# Learned estimates of DFT results for real and hypothetical materials

ErAs(100) (Fm-3m)/In(110) (I4/mmm) interface, lattice match 2 / ML-r2SCAN+rVV10 / d_min (film–substrate): 2.86 angstrom
Pm-3m Fe4N(100) on R-3 ZnPdF6(01-12) / ML-r2SCAN+rVV10 / d_min (film–substrate): 1.85 angstrom